Learned estimates of DFT results for materials that may not exist:

| compound | symmetry | functional | remark | result |
|---|---|---|---|---|
| amorphous Al48Pb34Y18 oxide | - | ML-r²SCAN+rVV10 | a learned potential made the glass | E 66 GPa |
| amorphous Ge37Sb15S48 | - | ML-r²SCAN+rVV10 | a learned potential made the glass | ρ 3.9 g cm⁻³ |
| As<sub>0.33</sub>Sb<sub>0.09</sub>S<sub>0.58</sub> glass | - | ML-DFT-HSE06 | a learned potential made the glass | estimated E<sub>gap</sub> (excl. tail states) 2.5 eV |
| Cd1 Mg2 P6 Sr3 Zn3(102) | P2/m, no. 10 | ML-DFT-r2SCAN | - | IP 3.8 eV |
| Ca<sub>3</sub>Ti in contact with amorphous HfSiO<sub>4</sub> | - | ML-DFT-r2SCAN | a learned potential made the glass; this method failed a lab check | effective work function (EWF) 3.7 eV |
| Na3 Np3 S8 Zr1 | Pnma, no. 62 | ML-r²SCAN+rVV10 | without LO-TO splitting | maximum zone-center phonon frequency (no LO-TO splitting) 325 cm^-1 |
| junction between In<sub>0.3125</sub>Al<sub>0.6875</sub>As<sub>0.75</sub>Sb<sub>0.25</sub> and In<sub>0.3125</sub>Ga<sub>0.6875</sub>As<sub>0.25</sub>Sb<sub>0.75</sub>, (110) orientation, at the in-plane lattice constant of GaAs | - | ML-HSE06 + SOC | this method failed a lab check | valence-band offset (In<sub>0.3125</sub>Al<sub>0.6875</sub>As<sub>0.75</sub>Sb<sub>0.25</sub> minus In<sub>0.3125</sub>Ga<sub>0.6875</sub>As<sub>0.25</sub>Sb<sub>0.75</sub>) -0.8 eV |
| F6 Na4 Zn1 | R-3c, no. 167 | ML-DFT-HSE06 | - | estimated electronic band gap 7.3 eV |